Learned estimates of DFT results:

K6Ba8Na5Ag5O16 (space group P-1)
functional: ML-r2SCAN+rVV10
formation energy per atom: -1.8 eV atom⁻¹

TiC(100)/single-layer SnSe$_{2}$ junction
functional: ML-r2SCAN+rVV10
ideal work of separation (unrelaxed): 0.6 J/m^2

hexagonal Y$_{3}$CuSnS$_{7}$ (space group P6$_{3}$), (11-20) facet
functional: ML-BEEF-vdW, on RPBE's structures
BEEF-vdW oxygen adsorption energy E$_{ads}$: 0.4 eV

amorphous Al$_{28.2}$W$_{7.1}$B$_{4.4}$O$_{40.4}$N$_{19.9}$
functional: ML-r2SCAN with HSE06's shift
remark: a learned potential made the glass; this method failed a lab check
predicted Tauc gap: 3.8 eV

monoclinic La$_{4}$SeCl$_{5}$ (space group C2/m)
functional: ML-r2SCAN+rVV10
incompressibility: 36 GPa

orthorhombic Ta$_{3}$C$_{2}$ (space group Fddd), (103) facet
functional: ML-r2SCAN meta-GGA
workfunction: 3.8 eV

TmKW2O8 (space group P2/c), (010) surface
functional: ML-BEEF-vdW, on RPBE's structures
BEEF-vdW adsorption energy of OH: 2.2 eV

triclinic HfCd$_{7}$As$_{16}$ (space group P1)
functional: ML-HSE06 hybrid DFT
predicted bandgap: 0.9 eV

tetragonal BaWO$_{4}$ (space group P4/nbm), oxygen self-interstitial (O$_{i}$)
functional: ML-r2SCAN with HSE06 band edges
remark: further charges may be stable
trap level E$_{t}$ − E$_{v}$ (1+/0): 1.2 eV

P63mc ZnO(11-20) on Pm-3m SrTiO3(100), fit 2
functional: ML-r2SCAN+rVV10 with HSE06 band edges
hole barrier from ZnO into SrTiO$_{3}$: 0.1 eV

cubic Ca$_{4}$Bi$_{6}$O$_{12}$Te (space group I-43m)
functional: ML-r2SCAN meta-GGA
r2SCAN electronic dielectric constant: 4.8

monoclinic FeTiTe$_{4}$ (space group P2/m)
functional: ML-r2SCAN meta-GGA
remark: without LO-TO splitting
highest phonon wavenumber at q = 0 (without LO–TO splitting): 258 1/cm

tetragonal Cu$_{5}$H$_{4}$ (space group I4/mmm), (101) facet
functional: ML-RPBE
OH adsorption energy using the revised PBE functional of Hammer, Hansen and Nørskov: 0.3 eV

cubic MgMo$_{2}$O$_{4}$ (space group Fd-3m)
functional: ML-HSE06 hybrid DFT
predicted bandgap: 2.7 eV

BiHBrOF (space group Cm), at 300 K
functional: ML-r2SCAN meta-GGA
isotopically pure κ$_{ph}$: 1.3 W/m-K

cubic SrCoF$_{6}$ (space group Fm-3m)
functional: ML-r2SCAN+U
predicted bandgap: 2.2 eV

triclinic Nd$_{3}$CrIn$_{2}$Se$_{9}$ (space group P-1), pair of Cr_Nd and Nd_Cr antisite defects, charge: 0
functional: ML-r2SCAN meta-GGA
energy required to interchange two atoms on nearby lattice sites: 2.2 eV

tetragonal KCeTiS$_{4}$ (space group P4/nmm)
functional: ML-r2SCAN+U
electron effective mass m*: 1.6 mₑ

orthorhombic ErSeF (space group Cmcm)
functional: ML-HSE06 hybrid DFT
remark: 4f levels left out
predicted bandgap: 3.2 eV

amorphous antimony-sulfur (11 at.% Sb and 89 at.% S)
functional: ML-r2SCAN+D3
remark: a learned potential made the glass
energy of formation per atom: 0.0 eV atom⁻¹

orthorhombic ZnSn$_{4}$Hg$_{3}$Pd$_{5}$ (space group Pmmm)
functional: ML-DFT (PBEsol)
modulus of elasticity in shear: 23 GPa

LiTa3O8 (space group Cm)
functional: ML-HSE06 hybrid DFT
predicted bandgap: 4.7 eV

YPt8 (space group I4/mmm), (211) surface
functional: ML-r2SCAN+rVV10
surface energy: 2.2 J/m^2

Hf3PbN (space group Pm-3m), (110) surface
functional: ML-r2SCAN meta-GGA
workfunction: 3.5 eV

Sr2LaScO5 (space group I4/m)
functional: ML-HSE06 hybrid DFT
predicted bandgap: 4.7 eV

orthorhombic Ca$_{2}$Ir$_{7}$Si$_{4}$ (space group Pmn2$_{1}$)
functional: ML-r2SCAN meta-GGA
formation energy per atom: -0.8 eV atom⁻¹

cubic Mg$_{4}$Te$_{3}$Se (space group P-43m)
functional: ML-HSE06 hybrid DFT
predicted bandgap: 3.1 eV

cubic Xe(111)/trigonal MgI$_{2}$(0001) heterointerface, fit 2
functional: ML-r2SCAN+rVV10 with HSE06 band edges
hole barrier from Xe into MgI$_{2}$: -1.4 eV

amorphous Ti-doped La$_{2}$O$_{3}$ (18 cation % Ti)
functional: ML-r2SCAN with HSE06's shift
remark: a learned potential made the glass; this method failed a lab check
predicted Tauc gap: 4.7 eV

Ag2CoSnO4 (space group Pc), (010) surface
functional: ML-r2SCAN meta-GGA
ionization potential: 5.2 eV

KTaO3/Y0.5Bi0.5Sc0.75Lu0.25O3 on Ba0.5Sr0.5Hf0.25Sn0.75O3(001)
functional: an ML model of a dielectric-dependent hybrid + SOC
remark: this method failed a lab check
hole barrier from KTaO$_{3}$ into Y$_{0.5}$Bi$_{0.5}$Sc$_{0.75}$Lu$_{0.25}$O$_{3}$: -0.8 eV

orthorhombic CaSm$_{2}$NiO$_{5}$ (space group Immm)
functional: ML-r2SCAN+U
hole effective mass m$_{p}$*: 1.3 mₑ